Values estimated by a neural network (not simulated directly):

[ML-r²SCAN+rVV10] Fm-3m Al(111) on P3112 V6C5(0001): interfacial contact potential = -1.42 eV
[ML-r²SCAN+rVV10] Pm-3m ScPd3(100) on P63/mcm Ti5Si3(10-10): interfacial contact potential = 1.02 eV
[ML-r²SCAN+rVV10] P63/mmc Ti2GaN(0001) on Fddd TiGe2(111): interfacial contact potential = 0.44 eV
[ML-r²SCAN+rVV10] Ru(10-10)/Fe3Al2Si4(010): interfacial contact potential = 0.51 eV
[ML-r²SCAN+rVV10] Ti9Se2(010)/LaCu2(0001): interfacial contact potential = -0.39 eV
[ML-r²SCAN+rVV10] TaSe3(10-1)/TaN(10-10) [P-62m]: interfacial contact potential = 1.40 eV
[ML-r²SCAN+rVV10] TiIr3(110)/TaN(11-20) [P-6m2]: interfacial contact potential = 0.04 eV
[ML-r²SCAN+rVV10] ZrIr3(111)/VRh3(111): interfacial contact potential = -0.36 eV